crystal, space group, theory, valence-band spin splitting [meV]
BaCaAl2O5, P21/c, ML-r2SCAN + SOC, 0.00